Formula, Functional, Interface energy [J/m²]
Pd5In3/ZnS(110), ML-r²SCAN, 1.1